compound, symmetry, functional, formation energy [eV atom⁻¹]
Ir₇ThBa₁₆Se₃₂, Cm, ML-HSEsol, -1.54
Pd13Ge2, Cmm2, ML-r2SCAN, -0.20
ZnGdAs₂, Pnma, ML-r2SCAN, -0.92
Co₄Dy₂Ra₂O₁₁, P2/m, ML-r2SCAN+U, -2.31
CoNi₇, Im3̄m, ML-r2SCAN+rVV10, 0.00
Hf2Ta2C2SiP, R3m, ML-r2SCAN, -0.86
HfSc₃Li₃Se₈, R3̄m, ML-r2SCAN, -1.77
Zr5Fe20P7Pd3, Pm-3m, ML-r2SCAN, -0.40
TaTi₂, Cmmm, ML-r2SCAN, 0.11
Nb₃Lu₂, Cmcm, ML-r2SCAN, 0.09
Nb₃Gd₃Sr₂O₁₄, P1, ML-r2SCAN, -3.40
SnPtCoCa, F4̄3m, ML-r2SCAN, -0.43
AgMnAsTe4, Imma, ML-r2SCAN, -0.16
Ni₃In₁₄Nb₃Y₃, F4̄3m, ML-r2SCAN, -0.28
LaPd3B, P4mm, ML-r2SCAN, -0.68
ZnTm₂S₄, P312, ML-HSE06+D3, -1.91
Sr₅Cs₆O₄, C2/m, ML-r2SCAN, -1.40
AgRb₂As, Cmcm, ML-r2SCAN, -0.47
Nb₂₄CrLa₇O₇₂, P1, ML-r2SCAN, -3.10
Mo₆ZrO₂₀, P1̄, ML-r2SCAN+rVV10, -2.25
Ti₇Hf₅O₂₄, Pc, ML-HSE06, -3.38
Pb₂SrCl₆, Pnma, ML-HSE06, -1.78
C14H12GaN5O8, P-62m, ML-r2SCAN+rVV10, -0.43
K2HgMnCl6, P-1, ML-r2SCAN+U+rVV10, -1.61
RuNi₂V, I4̄m2, ML-r2SCAN, -0.17
SnBeO₃, R3̄, ML-PBE0, -2.04
Ru₃FeGe₈, P4/mmm, ML-r2SCAN, -0.05
C14H14BrNO4, P21, ML-r2SCAN+rVV10, -0.23
Zn₃PtNiSi, Fm3̄m, ML-r2SCAN, -0.36
Pd₂Ga₉In₄Ba₉, Cmcm, ML-r2SCAN, -0.57
Sr3Sb2O, Cmcm, ML-r2SCAN+rVV10, -1.75
ScIrB₂O₆, R3̄, ML-r2SCAN, -2.42